Output of a DFT surrogate for known or invented materials

[ML-r²SCAN shifted to the HSE06 gap] BaTeF6 (space group P1): threshold energy for direct absorption of 10 per micrometer = 6.65 eV
[ML-r²SCAN+U shifted to the HSE06 gap] monoclinic BiMgCoO5 (space group P21/c): threshold energy for direct absorption of 10 per micrometer = 2.98 eV
[ML-r²SCAN shifted to the HSE06 gap] tetragonal Tl2UO4 (space group I4/mmm): threshold energy for direct absorption of 10 per micrometer = 4.22 eV
[ML-r²SCAN+rVV10 shifted to the HSE06 gap] triclinic C28H20Cl6B4 (space group P-1): threshold energy for direct absorption of 10 per micrometer = 3.07 eV
[ML-r²SCAN shifted to the HSE06 gap] tetragonal Li2CaGeCl8 (space group I-4): threshold energy for direct absorption of 10 per micrometer = 4.77 eV
[ML-r²SCAN+U shifted to the HSE06 gap] orthorhombic LiMoH2F8 (space group Cccm): threshold energy for direct absorption of 10 per micrometer = 5.61 eV
[ML-r²SCAN+rVV10 shifted to the HSE06 gap] Mg7HgS8 (space group Pmmn): threshold energy for direct absorption of 10 per micrometer = 3.83 eV
[ML-r²SCAN+rVV10 shifted to the HSE06 gap] C4H6CuN6Na2O4 (space group P2/c): threshold energy for direct absorption of 10 per micrometer = 4.25 eV
[ML-r²SCAN shifted to the HSE06 gap] Sr9Ni6Te2As6O36 (space group Cc): threshold energy for direct absorption of 10 per micrometer = 5.13 eV
[ML-r²SCAN+rVV10 shifted to the HSE06 gap] monoclinic C14H8Sb2Cu4 (space group P21/c): threshold energy for direct absorption of 10 per micrometer = 2.81 eV
[ML-r²SCAN shifted to the HSE06 gap] BaSe2O5 (space group P21/c): threshold energy for direct absorption of 10 per micrometer = 5.25 eV
[ML-r²SCAN shifted to the HSE06 gap] monoclinic Bi6MgO8(CrO4)2 (space group C2): threshold energy for direct absorption of 10 per micrometer = 3.65 eV
[ML-r²SCAN+U shifted to the HSE06 gap] triclinic Ca8Fe5Ga3O20 (space group P1): threshold energy for direct absorption of 10 per micrometer = 4.35 eV
[ML-r²SCAN+U shifted to the HSE06 gap] LaCr(BO3)2 (space group R-3): threshold energy for direct absorption of 10 per micrometer = 5.84 eV
[ML-r²SCAN+U shifted to the HSE06 gap] CsCoF3 (space group Pm-3m): threshold energy for direct absorption of 10 per micrometer = 6.73 eV
[ML-r²SCAN+rVV10 shifted to the HSE06 gap] rhombohedral Gd2GeI2 (space group R-3m): threshold energy for direct absorption of 10 per micrometer = 0.89 eV
[ML-r²SCAN+rVV10 shifted to the HSE06 gap] triclinic Si5H5F5O2Zn (space group P-1): threshold energy for direct absorption of 10 per micrometer = 5.20 eV
[ML-r²SCAN+rVV10 shifted to the HSE06 gap] monoclinic C16H20BrGe (space group P21): threshold energy for direct absorption of 10 per micrometer = 4.31 eV
[ML-r²SCAN shifted to the HSE06 gap] BaCa4U3O14 (space group Cmce): threshold energy for direct absorption of 10 per micrometer = 4.89 eV
[ML-r²SCAN+rVV10 shifted to the HSE06 gap] triclinic GdPoF (space group P-1): threshold energy for direct absorption of 10 per micrometer = 2.24 eV
[ML-r²SCAN shifted to the HSE06 gap] cubic CuAs5S8 (space group F-43m): threshold energy for direct absorption of 10 per micrometer = 1.88 eV
[ML-r²SCAN shifted to the HSE06 gap] Sr3Lu3H5F10 (space group P21): threshold energy for direct absorption of 10 per micrometer = 6.91 eV
[ML-r²SCAN+U+rVV10 shifted to the HSE06 gap] monoclinic Ga2CrF5 (space group C2/m): threshold energy for direct absorption of 10 per micrometer = 3.74 eV
[ML-r²SCAN shifted to the HSE06 gap] triclinic Sr5Lu2SeS7 (space group P-1): threshold energy for direct absorption of 10 per micrometer = 4.00 eV
[ML-r²SCAN+rVV10 shifted to the HSE06 gap] monoclinic C15H14ClNO3 (space group P21): threshold energy for direct absorption of 10 per micrometer = 4.30 eV
[ML-r²SCAN shifted to the HSE06 gap] orthorhombic Y3Si7Ag3Pb3S13 (space group Cmcm): threshold energy for direct absorption of 10 per micrometer = 2.53 eV
[ML-r²SCAN shifted to the HSE06 gap] monoclinic K2ZnSbH (space group P21/m): threshold energy for direct absorption of 10 per micrometer = 2.60 eV
[ML-r²SCAN shifted to the HSE06 gap + spin-orbit coupling] rhombohedral FrNaBr2 (space group R-3m): threshold energy for direct absorption of 10 per micrometer = 5.70 eV
[ML-r²SCAN+rVV10 shifted to the HSE06 gap] triclinic C20H16MgN6O10 (space group P-1): threshold energy for direct absorption of 10 per micrometer = 3.68 eV
[ML-r²SCAN shifted to the HSE06 gap] cubic Rb2LiYF6 (space group Fm-3m): threshold energy for direct absorption of 10 per micrometer = 10.03 eV
[ML-r²SCAN shifted to the HSE06 gap] rhombohedral Ba3MgIrO6 (space group R-3c): threshold energy for direct absorption of 10 per micrometer = 1.57 eV
[ML-r²SCAN+rVV10 shifted to the HSE06 gap] triclinic CsZrSeS2 (space group P-1): threshold energy for direct absorption of 10 per micrometer = 2.80 eV